Values estimated by a neural network for materials that may not exist.

With ML-r²SCAN+U, we obtain for the (110) surface of UCuPtAuF11 (space group Cm) (from the bulk band edges) an ionisation energy of 7.63 eV. Calculations on a (110)-oriented surface of triclinic NbNpHoCs₂S₆O₂ (space group P1̄) (from the bulk band edges) with ML-HSE06 hybrid DFT (remark: 4f levels left out) yield an ionisation energy of 5.44 eV.